Estimates for ideal, clean interfaces

## TaP(001) on Ni<sub>3</sub>S<sub>2</sub>(01-12)
estimated r2SCAN+rVV10 results
work of separation: 4.4 J/m²

## HoS(100) on LuRh<sub>2</sub>(111)
estimated r2SCAN+rVV10 results
work of separation: 2.33 J/m²

## TiSi(110) on K<sub>2</sub>S(110)
estimated r2SCAN+rVV10 results
remark: this method failed a lab check: work of separation
work of separation: 1.23 J/m²

## LiPb(10-11) on HgIn(11-20)
estimated r2SCAN+rVV10 results
work of separation: 1.11 J/m²

## Al<sub>3</sub>Sc(111) on a TiB(101) substrate
estimated r2SCAN+rVV10 results
remark: this method has passed no lab check, and failed one on pairs that react
work of separation: 3.29 J/m²

## PbF<sub>2</sub>(111) on ZnTe(111)B
estimated r2SCAN+rVV10 results
work of separation: 0.47 J/m²

## V<sub>3</sub>Sb(110) on MgAu(110)
estimated r2SCAN+rVV10 results
work of separation: 2.9 J/m²

## LiPd(0001) on KDyS<sub>2</sub>(10-14)
estimated r2SCAN+rVV10 results
remark: this method failed a lab check: work of separation
work of separation: 1.35 J/m²

## Pd(111) on Mo-ended Mo3Si(001) (A15 structure)
estimated r2SCAN+rVV10 results
remark: this method has passed no lab check, and failed one on pairs that react
work of separation: 4.15 J/m²

## LiBr(100) on NaInS<sub>2</sub>(10-14)
estimated r2SCAN+rVV10 results
work of separation: 0.62 J/m²

## InSe(0001) [P-6m2] on cubic GeTe(110)
estimated r2SCAN+rVV10 results
work of separation: 0.25 J/m²

## Ba<sub>2</sub>PCl(0001) on trigonal SiO<sub>2</sub>(10-10)
estimated r2SCAN+rVV10 results
work of separation: 1.5 J/m²